Machine-learning estimates, not calculations

At the ML-predicted r2SCAN+rVV10 level, Cr<sub>5</sub>B<sub>3</sub>(001) (I4/mcm)/SrBi<sub>2</sub>Ta<sub>2</sub>O<sub>9</sub>(100) (Cmc2<sub>1</sub>) (remark: this method failed a lab check: work of separation) shows a W<sub>sep</sub> of 3.9 J/m².
At the ML-predicted r2SCAN+rVV10 level, VB<sub>2</sub>(10-12) (P6/mmm)/Co(10-10) (P6<sub>3</sub>/mmc) shows a W<sub>sep</sub> of 4 J/m².
At the ML-predicted r2SCAN+rVV10 level, Fe<sub>3</sub>Al<sub>2</sub>Si<sub>4</sub>(021) (Cmcm)/NbP(001) (I4<sub>1</sub>md) shows a W<sub>sep</sub> of 4 J/m².
At the ML-predicted r2SCAN+rVV10 level, Ir(110) (Fm-3m)/NaI(100) (Fm-3m) (remark: this method failed a lab check: work of separation) shows a W<sub>sep</sub> of 0.8 J/m².
At the ML-predicted r2SCAN+rVV10 level, TaAs(103) (I4<sub>1</sub>md)/HfRu(111) (Pm-3m) shows a W<sub>sep</sub> of 3.4 J/m².
According to ML-predicted r2SCAN+rVV10, Zr<sub>2</sub>InN(0001) (P6<sub>3</sub>/mmc)/TeO<sub>3</sub>(0001) (R-3c) (remark: this method failed a lab check: work of separation) has a W<sub>sep</sub> of 8 J/m².
According to ML-predicted r2SCAN+rVV10, CoB(001) (Pnma)/Na<sub>3</sub>Sb(0001) (P6<sub>3</sub>/mmc) (remark: this method failed a lab check: work of separation) has a W<sub>sep</sub> of 1.4 J/m².
At the ML-predicted r2SCAN+rVV10 level, YNi<sub>2</sub>(111) (Fd-3m)/Ag<sub>3</sub>Sn(100) (Pmmn) shows a W<sub>sep</sub> of 2.5 J/m².
At the ML-predicted r2SCAN+rVV10 level, P213 PtAl(110) on Pmmn Cu3Al(100) shows a W<sub>sep</sub> of 3 J/m².
According to ML-predicted r2SCAN+rVV10, NbTe<sub>2</sub>(10-1) (C2/m)/KLaO<sub>2</sub>(10-14) (R-3m) (remark: this method failed a lab check: work of separation) has a W<sub>sep</sub> of 0.4 J/m².
At the ML-predicted r2SCAN+rVV10 level, Al(100) (Fm-3m)/Ni<sub>3</sub>N(0001) (P6<sub>3</sub>22) shows a W<sub>sep</sub> of 4.2 J/m².
According to ML-predicted r2SCAN+rVV10, DyH<sub>2</sub>(110) (Fm-3m)/Ca(111) (Fm-3m) has a W<sub>sep</sub> of 1 J/m².
At the ML-predicted r2SCAN+rVV10 level, TiTc(100) (Pm-3m)/Ca<sub>2</sub>PI(0001) (R-3m) (remark: this method failed a lab check: work of separation) shows a W<sub>sep</sub> of 0.6 J/m².
According to ML-predicted r2SCAN+rVV10, As<sub>2</sub>Te<sub>3</sub>(001) (C2/m)/SbI<sub>3</sub>(01-12) (R-3) has a W<sub>sep</sub> of 0.2 J/m².
At the ML-predicted r2SCAN+rVV10 level, I41/amd Mo2N(001) on Fd-3m NdMg2(110) shows a W<sub>sep</sub> of 2.5 J/m².
At the ML-predicted r2SCAN+rVV10 level, TaTe<sub>4</sub>(110) (P4/mcc)/Ir(110) (Fm-3m) shows a W<sub>sep</sub> of 2.2 J/m².
According to ML-predicted r2SCAN+rVV10, Tc(0001) (P6<sub>3</sub>/mmc)/ZrC(100) (Fm-3m) has a W<sub>sep</sub> of 3.4 J/m².
According to ML-predicted r2SCAN+rVV10, FeSe<sub>2</sub>(010) (Pnnm)/C(100) (Fd-3m) has a W<sub>sep</sub> of 1.8 J/m².
According to ML-predicted r2SCAN+rVV10, Pt<sub>2</sub>Si(101) (I4/mmm)/MgTe(11-20) (P6<sub>3</sub>mc) (remark: this method failed a lab check: work of separation) has a W<sub>sep</sub> of 1.1 J/m².
At the ML-predicted r2SCAN+rVV10 level, P4/nmm BaHfN2(001) on Pnma CsPbBr3(010) shows a W<sub>sep</sub> of 0.7 J/m².
At the ML-predicted r2SCAN+rVV10 level, WC(11-20) (P-6m2)/Tb(0001) (P6<sub>3</sub>/mmc) shows a W<sub>sep</sub> of 4.2 J/m².
According to ML-predicted r2SCAN+rVV10, Pnnm Ti2Se(010) on Cmc21 MoP2(010) has a W<sub>sep</sub> of 2.4 J/m².
According to ML-predicted r2SCAN+rVV10, ScGe(001) (Cmcm)/Zr(10-10) (P6<sub>3</sub>/mmc) has a W<sub>sep</sub> of 2.8 J/m².
According to ML-predicted r2SCAN+rVV10, Pd(111) (Fm-3m)/Ni<sub>2</sub>In<sub>3</sub>(01-11) (P-3m1) has a W<sub>sep</sub> of 3.1 J/m².
At the ML-predicted r2SCAN+rVV10 level, MgB<sub>2</sub>(10-11) (P6/mmm)/NiSi(001) (Pnma) shows a W<sub>sep</sub> of 2.7 J/m².
According to ML-predicted r2SCAN+rVV10, Zn(0001)/Zr-terminated SrZrO<sub>3</sub>(101) (remark: this method failed a lab check: a work of adhesion's change between two substrates) has a W<sub>sep</sub> of 0.8 J/m².
According to ML-predicted r2SCAN+rVV10, RbI(100) (Fm-3m)/GdAlO<sub>3</sub>(100) (Pnma) has a W<sub>sep</sub> of 0.4 J/m².
At the ML-predicted r2SCAN+rVV10 level, Pm-3m LaPd3(111) on P-3m1 Er2O2Se(0001) (remark: this method failed a lab check: work of separation) shows a W<sub>sep</sub> of 1.2 J/m².
At the ML-predicted r2SCAN+rVV10 level, HoTe(100) (Fm-3m)/BaNb<sub>4</sub>O<sub>6</sub>(001) (P4/mmm) shows a W<sub>sep</sub> of 1.9 J/m².
At the ML-predicted r2SCAN+rVV10 level, Pt<sub>3</sub>Ge(211) (I4/mcm)/MgF<sub>2</sub>(101) (P4<sub>2</sub>/mnm) (remark: this method failed a lab check: work of separation) shows a W<sub>sep</sub> of 0.5 J/m².
According to ML-predicted r2SCAN+rVV10, TaMoN(001) (P4/nmm)/PdGe(111) (Pnma) has a W<sub>sep</sub> of 1.7 J/m².
At the ML-predicted r2SCAN+rVV10 level, Pm-3m Ca3PN(110) on F-43m GaP(110) shows a W<sub>sep</sub> of 0.8 J/m².